formula, symmetry, system, functional, remark, result
LiCa2GaS4, "Pmn2_1, #31", (110) surface, ML-r2SCAN+rVV10, -, ionization potential 5.45 eV
amorphous (GeO2)0.44(SrO)0.29(MgO)0.27, -, -, ML-DFT-r2SCAN, a learned potential made the glass, formation energy -2.63 eV/atom
NiSi(011) covered by CuPd(110), -, -, ML-r2SCAN+rVV10, this method failed a lab check, work of separation 3.50 J/m²
CrIn on amorphous HfO2, -, -, ML-DFT-r2SCAN, a learned potential made the glass; this method failed a lab check, effective work function 4.01 eV
Ag2Nb4O11, "R-3c, #167", -, ML-DFT-r2SCAN, -, hole mass 4.6 m_e
"NiGe(101) contact on Sc4C3(110), coincidence cell 2", -, -, ML-r2SCAN+rVV10 with HSE06 band edges, this method failed a lab check, electron barrier 0.85 eV
Ba4Sb2O, "I4/mmm, #139", "paired Ba-on-Sb and Sb-on-Ba antisites, charge: 0", ML-r2SCAN+rVV10, -, energy to exchange two nearby atoms 6.26 eV
Sr4Lu6O13, "Iba2, #45", -, ML-DFT-r2SCAN, -, energy of formation -3.51 eV per atom
BaZnAsF, "P4/nmm, #129", "K_Ba, in the growth limit that most favours this defect", ML-r2SCAN with HSE06 band edges, further charges may be stable, formation energy with Fermi level in mid gap 0.00 eV
Ag2MgTiSe4, "I-4, #82", at a temperature of 300 K, ML-DFT-r2SCAN, -, isotopically pure lattice thermal conductivity 0.54 W/(m K)
MgNi4Ga3, "Im-3m, #229", (321) surface, ML-RPBE, -, adsorption energy of H by RPBE -0.41 eV
CaBZr2O6, "Pc, #7", -, ML-r2SCAN+U, -, hole mass 4.5 m_e